Surrogate-model predictions

{"compound": "I4/mmm BaO2(001) on Aem2 Bi2TeO5(100)", "method": "estimated r2SCAN+rVV10", "interface separation energy [J/m2]": 0.5}